At the ML-r2SCAN level, a (0001)-oriented surface of SrCu2Ca intermetallic [R-3m, no. 166] shows a work function of 2.82 eV. At the ML-r2SCAN+rVV10 level, C17H14AsFCl2O2 [P2_1, no. 4] shows a hole mass of 10.4 m_e. At the ML-r2SCAN+rVV10 level, BaSrNi2Sn8 intermetallic [Cmcm, no. 63] shows a shear modulus of 29.2 GPa. At the ML-r2SCAN level, a pair of Te_Sr and Sr_Te antisite defects in Sr2LaTe3Pd [Pnna, no. 52] (charge: 0) shows an energy to exchange two nearby atoms of 4.47 eV. At the ML-r2SCAN level, Y3InS2 (yttrium indium sulfide) [Immm, no. 71] shows a phonon-limited resistivity at 300 K of 34.2 μΩ cm. According to ML-r2SCAN, a (110)-oriented surface of Sr4CSn3O12 [I4_1/a, no. 88] has a surface energy of 1.20 J/m². At the ML-r2SCAN level, a dilute solid solution of tungsten in germanium [Fm-3m, no. 225] shows a heat of solution from its element of 2.45 eV. At the ML-HSE06 with spin–orbit coupling level, the Al0.3125Ga0.6875As0.625Sb0.375/Al0.5Ga0.5As0.8125P0.1875 heterojunction grown on GaAs(001) (remark: this method failed a lab check) shows a hole barrier from the first layer into the second of 0.78 eV.